Compound	Functional	Remark	Result
Mg2Cu on Ga2AsP(110)	ML-DFT-r2SCAN	-	energy per unit interface area 0.3 J/m2
Pm-3m FeCo(110) on Pm-3m KZnF<sub>3</sub>(100)	ML-r2SCAN+rVV10 with HSE06 band edges	this method failed a lab check	n-type Schottky barrier 2.7 eV